The (10-11) surface of Ta2OsC3 (space group P-62m) was studied in ML-BEEF-vdW, on RPBE's structures, where its adsorption energy of N by BEEF-vdW equals -1.16 eV.
Within an ML model of a dielectric-dependent hybrid + spin-orbit coupling, Sr0.5Pb0.5Sn0.5Ti0.5O3/potassium niobate on a (001) K0.5Ag0.5NbO3 substrate (remark: this method failed a lab check) is found to have an electron barrier from the first layer into the second of -1.64 eV.
V2PdRh3Sb4 (space group P-4m2) was studied in ML-r2SCAN, where its formation energy equals -0.39 eV per atom.
Within ML-HSE06 + spin-orbit coupling, In0.0625Al0.6875Ga0.25N/gallium nitride on a (10−10) GaN substrate (remark: this method failed a lab check) is found to have a hole barrier from the first layer into the second of -0.36 eV.